Surrogate-model predictions

* tetragonal Sn(110)/orthorhombic KAuO2(010) junction: ML-r2SCAN+rVV10 (remark: this method failed a lab check: work of separation) interfacial work of separation 0.3 J m⁻²
* Fd-3m ZrMo2(111) on I4/mcm TiSb2(112): ML-r2SCAN+rVV10 interfacial work of separation 3.98 J m⁻²
* cubic SrHg(100)/cubic ThRh3(110) junction: ML-r2SCAN+rVV10 interfacial work of separation 2.98 J m⁻²
* tetragonal Sr4P2O(110)/cubic AlSb(110) junction: ML-r2SCAN+rVV10 interfacial work of separation 0.87 J m⁻²